compound  method  interfacial dipole [eV]
Fm-3m SrF2(110) on I-42d CuAlSe2(101)  ML-r²SCAN+rVV10  -1.93
P63/mmc Ho(10-10) on P63/mmc WSe2(0001)  ML-r²SCAN+rVV10  -0.73